Estimated by a model fitted to DFT

ML-predicted r²SCAN+rVV10 gives P6/mmm YB2(11-20) on I41/a CaWO4(001) (remark: this method failed a lab check: work of separation) an ideal work of separation (W_sep) of 1.32 J/m^2.
ML-predicted r²SCAN+rVV10 gives rock-salt HgPo(100) on top of hexagonal Sm(0001) an ideal work of separation (W_sep) of 2.29 J/m^2.
ML-predicted r²SCAN+rVV10 predicts that orthorhombic CaAg(111) on top of CrB-type NiB(010) has an ideal work of separation (W_sep) of 2.3 J/m^2.
ML-predicted r²SCAN+rVV10 predicts that orthorhombic AlGaN2(010) [wurtzite (10-10)] on top of cubic SrF2(111) has an ideal work of separation (W_sep) of 0.72 J/m^2.
ML-predicted r²SCAN+rVV10 gives orthorhombic CoB(001) on top of hexagonal Zr5Si3(0001) an ideal work of separation (W_sep) of 4.2 J/m^2.
ML-predicted r²SCAN+rVV10 predicts that orthorhombic V2C(010) on top of cubic YbHg(110) has an ideal work of separation (W_sep) of 2.82 J/m^2.
ML-predicted r²SCAN+rVV10 gives P-6m2 MoC(10-10) on Pm-3m Pd3Sn(111) an ideal work of separation (W_sep) of 3.18 J/m^2.
ML-predicted r²SCAN+rVV10 predicts that rhombohedral BaNiF6(11-20) on top of rhombohedral Al4C3(0001) has an ideal work of separation (W_sep) of 1.83 J/m^2.
ML-predicted r²SCAN+rVV10 gives HfO2(010) [Pbca] on top of MoSi2-type OsAl2(001) an ideal work of separation (W_sep) of 2.46 J/m^2.
ML-predicted r²SCAN+rVV10 gives Ccce AuSn4(010) on Im-3m Cr(100) an ideal work of separation (W_sep) of 2.64 J/m^2.
ML-predicted r²SCAN+rVV10 predicts that Pnma TlAgTe(001) on F-43m GaN(110) has an ideal work of separation (W_sep) of 0.92 J/m^2.
ML-predicted r²SCAN+rVV10 predicts that tetragonal TaO2(110) on top of orthorhombic OsP2(010) (remark: this method failed a lab check: work of separation) has an ideal work of separation (W_sep) of 1.9 J/m^2.